1. NiMnIrO$_{6}$ (#163): ML-r2SCAN+U rigidity modulus 85 GPa
2. Ba$_{4}$Sb$_{2}$O (#64): ML-r2SCAN+rVV10 rigidity modulus 19 GPa